Calculated results with some random noise added

monoclinic HfO₂ (P2₁/c), nearest-neighbor Ca_Hf–Ta_Hf pair by approximate DFT-HSE06 -> binding energy Eb for (Ca_Hf-Ta_Hf) (q = -2) formed from Ca_Hf (q = -2) + Ta_Hf (q = 0) (positive if bound) -0.05 eV
4H-SiC, nearest-neighbor C_Si–Cᵢ pair by approximate DFT-HSE06 -> binding energy Eb for (C_Si-Cᵢ) (q = +2) formed from C_Si (q = 0) + Cᵢ (q = +2) (positive if bound) 3.74 eV
beta-Ga₂O₃ (C2/m), nearest-neighbor In_Ga–Gaᵢ pair by approximate DFT-HSE06 -> binding energy Eb for EF at midgap (positive if bound) -0.16 eV